# Approximate values from a learned model for materials that may not exist (not calculations)

## CaInLiP2 (P21/c, monoclinic)
ML-r2SCAN shifted to the HSE06 gap results
direct absorption coefficient at 589 nm: 0.9 per μm

## ordered Mg2Ge0.75Si0.25 (Pm-3m, cubic)
ML-r2SCAN shifted to the HSE06 gap with spin–orbit coupling results
direct absorption coefficient at 589 nm: 6.4 per μm

## CdF6NiRb2 (R3, rhombohedral)
ML-r2SCAN+U shifted to the HSE06 gap results
direct absorption coefficient at 589 nm: 0.0 per μm

## Ca2F2Te2Zn (P-4m2, tetragonal)
ML-r2SCAN+rVV10 shifted to the HSE06 gap results
direct absorption coefficient at 589 nm: 0.0 per μm